Surrogate-model predictions

Calculations on ZrPtGe(001)/FePt(101) with ML-predicted r2SCAN+rVV10 yield a work of separation of 3.41 J/m².
Calculations on Pd(100)/ScAlO3(100) with ML-predicted r2SCAN+rVV10 (remark: this method failed a lab check: work of separation) yield a work of separation of 1.51 J/m².
With ML-predicted r2SCAN+rVV10, we obtain for Mo2C(101)/CaIn2P2(0001) (remark: this method failed a lab check: work of separation) a work of separation of 2.69 J/m².
With ML-predicted r2SCAN+rVV10, we obtain for I4/mcm V5Si3(110) on P63/mmc Nd(0001) a work of separation of 3.11 J/m².